Predictions of a model fitted to DFT for materials that may not exist (not first-principles results).

Task: estimate the ML-r²SCAN+rVV10 result for K₄Na₄AlHg₂P₅ (#150).
Answer: hole mass 1.6 m_e